# A fitted model's guesses for known or invented materials (not first-principles results)

crystal	theory	remark	result
film of Ba₂SnO₄(001) (I4/mmm) on CaI₂(0001) (P3̄m1)	ML-r2SCAN+rVV10 with HSE06 band edges	-	valence band discontinuity ΔEv (positive if higher in Ba₂SnO₄) 1.89 eV
film of Cu₂O(110) (Pn3̄m) on BaNb₂O₆(010) (C222₁)	ML-r2SCAN+rVV10 with HSE06 band edges	-	valence band discontinuity ΔEv (positive if higher in Cu₂O) 3.07 eV
film of ZnSiAs₂(110) (I4̄2d) on CsPbF₃(110) (Pm3̄m)	ML-r2SCAN+rVV10 with HSE06 band edges	-	valence band discontinuity ΔEv (positive if higher in ZnSiAs₂) 0.90 eV
I4/mmm Sr3Ti2O7(001) on Pmmm KAuO2(011)	ML-r2SCAN+rVV10 with HSE06 band edges	-	valence band discontinuity ΔEv (positive if higher in Sr₃Ti₂O₇) 1.05 eV
film of Al₂O₃(011̄2) (R3̄c) on Zn₃Mo₂O₉(001) (P2₁/m)	ML-r2SCAN+rVV10 with HSE06 band edges	-	valence band discontinuity ΔEv (positive if higher in Al₂O₃) -0.27 eV
film of BaPdS₂(110) (Cmcm) on TiS₃(001) (P2₁/m), fit 2	ML-r2SCAN+rVV10 with HSE06 band edges	-	valence band discontinuity ΔEv (positive if higher in BaPdS₂) 0.34 eV
film of Sr₃P₂O₈(0001) (R3̄m) on KCl(100) (Fm3̄m)	ML-r2SCAN+rVV10 with HSE06 band edges	-	valence band discontinuity ΔEv (positive if higher in Sr₃P₂O₈) 0.95 eV
film of ZnO(112̄0) (P6₃mc) on BaSe(100) (Fm3̄m)	ML-r2SCAN+rVV10 with HSE06 band edges	-	valence band discontinuity ΔEv (positive if higher in ZnO) -1.10 eV
film of PtP₂(100) (Pa3̄) on Ga₂O₃(100) (C2/m)	ML-r2SCAN+rVV10 with HSE06 band edges	-	valence band discontinuity ΔEv (positive if higher in PtP₂) 2.51 eV
film of LaOBr(001) (P4/nmm) on HfO₂(001) (P4₂/nmc)	ML-r2SCAN+rVV10 with HSE06 band edges	-	valence band discontinuity ΔEv (positive if higher in LaOBr) 1.08 eV
film of SmSF(001) (P4/nmm) on SrO(100) (Fm3̄m), fit 2	ML-r2SCAN+rVV10 with HSE06 band edges	4f levels left out	valence band discontinuity ΔEv (positive if higher in SmSF) -1.31 eV
film of La₂Si₂O₇(011) (P2₁/c) on ZnIn₂Se₄(100) (I4̄)	ML-r2SCAN+rVV10 with HSE06 band edges	-	valence band discontinuity ΔEv (positive if higher in La₂Si₂O₇) 0.04 eV
film of HfS₂(0001) (P3̄m1) on TaON(100) (P2₁/c)	ML-r2SCAN+rVV10 with HSE06 band edges	-	valence band discontinuity ΔEv (positive if higher in HfS₂) 0.89 eV
film of Cs₂S(100) (Pnma) on CuGaSe₂(101) (I4̄2d)	ML-r2SCAN+rVV10 with HSE06 band edges	-	valence band discontinuity ΔEv (positive if higher in Cs₂S) 0.44 eV
film of ZnS(111)A (F4̄3m) on Rb₂PbCl₆(100) (Fm3̄m)	ML-r2SCAN+rVV10 with HSE06 band edges	-	valence band discontinuity ΔEv (positive if higher in ZnS) 1.50 eV
film of Cs₂HgO₂(101) (I4/mmm) on PbSe(110) (Fm3̄m)	ML-r2SCAN+rVV10 with HSE06 band edges	-	valence band discontinuity ΔEv (positive if higher in Cs₂HgO₂) -1.54 eV